Q: What does ML-PBEsol give for As<sub>2</sub>HfO<sub>7</sub> (space group Cc, #9)?
A: The E<sub>f</sub> is -1.92 eV atom⁻¹.

Q: What does ML-r²SCAN+rVV10 give for glassy ZrO<sub>2</sub>-Y<sub>2</sub>O<sub>3</sub> (molar ratio 74.2:25.8) (remark: a learned potential made the glass)?
A: The E<sub>form</sub> is -3.75 eV atom⁻¹.

Task: estimate the ML-r²SCAN+rVV10 with HSE06 band edges result for the point defect N<sub>S</sub> in GeS<sub>2</sub> (space group P4<sub>2</sub>/nmc, #137) (remark: further charges may be stable).
Answer: (0/−1) defect level above the top of the valence band 1.14 eV

Task: estimate the ML-r²SCAN+rVV10 result for Cd<sub>2</sub>GeTe<sub>3</sub> (space group Cc, #9).
Answer: average electron effective mass 0.33 m0

Task: estimate the ML-r2SCAN result for Sr4Mn2As3P (space group Aem2).
Answer: average electron effective mass 0.67 m0

Task: estimate the ML-r²SCAN with HSE06's shift result for amorphous Si31Ge18Se51 (remark: a learned potential made the glass; this method failed a lab check).
Answer: predicted E<sub>g</sub> (Tauc) 1.54 eV

Task: estimate the ML-r²SCAN with hybrid band edges result for an a-La<sub>0.6</sub>Si<sub>0.4</sub>O<sub>1.46</sub>N<sub>0.16</sub> gate dielectric on Si (remark: a learned potential made the glass; this method failed a lab check).
Answer: conduction band offset (La<sub>0.6</sub>Si<sub>0.4</sub>O<sub>1.46</sub>N<sub>0.16</sub> relative to Si) 2.17 eV

Task: estimate the ML-r2SCAN result for BaCaGa2Si2 (space group P63/mmc).
Answer: bulk elastic modulus 57 GPa

Task: estimate the ML-r²SCAN+rVV10 result for BaTe<sub>2</sub>(101) [I4/mcm] with an YPt<sub>2</sub>(100) [Fd-3m] overlayer (remark: this method failed a lab check).
Answer: work of separation 2.06 J/m^2

Q: What does ML-r²SCAN+rVV10 give for SbSc<sub>3</sub>VW<sub>3</sub>Zr (space group P4/nmm, #129)?
A: The shear modulus of elasticity is 60 GPa.

Task: estimate the ML-HSE06 result for the (001) surface of YOCl (space group P21/c) (from the bulk band edges).
Answer: ionization energy 8.54 eV

Task: estimate the ML-r²SCANh result for PrWN3 (space group Pna21).
Answer: ε(0) 62.3

Task: estimate the ML-r2SCAN result for the IrSn<sub>2</sub>–AlN(000-1) interface.
Answer: interfacial energy 2.18 J/m^2

Q: What does ML-r²SCAN+rVV10 give for Br<sub>2</sub>N<sub>3</sub>S<sub>2</sub>V (space group P-1, #2) (temperature: 300)?
A: The κ<sub>L</sub> (avg., isotopically pure, 300 K, r2SCAN-BTE) is 1.68 W/m-K.

Task: estimate the ML-r²SCAN with HSE06 band edges result for VCo2Ga on GaN(10-10) (remark: this method failed a lab check).
Answer: E<sub>c</sub> − E<sub>F</sub> at the interface 0.80 eV

Q: What does ML-HSE06 give for Ga<sub>5</sub>HO<sub>8</sub> (space group P6<sub>3</sub>mc, #186)?
A: The predicted band-gap energy is 4.32 eV.

Task: estimate the ML-r²SCAN+rVV10 result for amorphous Ga25Ge23Sb6Se46 (remark: a learned potential made the glass).
Answer: density 4.96 g/cc

Task: estimate the ML-r²SCAN+rVV10 result for glassy SiO<sub>2</sub>-K<sub>2</sub>O-ZrO<sub>2</sub> (molar ratio 78.4:13.6:8) (remark: a learned potential made the glass).
Answer: density 2.41 g/cc

Q: What does ML-r²SCAN+rVV10 give for AuBiSe<sub>2</sub> (space group C2/m, #12)?
A: The bulk elastic modulus is 34.3 GPa.

Q: What does ML-r²SCAN+rVV10 give for Cu<sub>2</sub>S(101) [P4<sub>3</sub>2<sub>1</sub>2] with a Rh<sub>2</sub>O<sub>3</sub>(100) [Pbcn] overlayer (remark: this method failed a lab check)?
A: The work of separation is 1.71 J/m^2.

Q: What does ML-r²SCAN+rVV10 give for amorphous Si61C19H8O12 at 2.462 g/cm³ (remark: a learned potential made the glass)?
A: The E<sub>form</sub> is -0.30 eV atom⁻¹.

Task: estimate the ML-r2SCAN result for CoLi<sub>2</sub>Sn<sub>5</sub> (space group C2, #5).
Answer: plasma energy 2.89 eV

Q: What does ML-r2SCAN give for amorphous Zr66Zn34 oxide (remark: a learned potential made the glass)?
A: The static dielectric constant is 21.6.

Q: What does ML-r2SCAN give for Ga<sub>7</sub>Ru<sub>7</sub>Ta<sub>6</sub> (space group P6/mmm, #191)?
A: The shear modulus of elasticity is 98 GPa.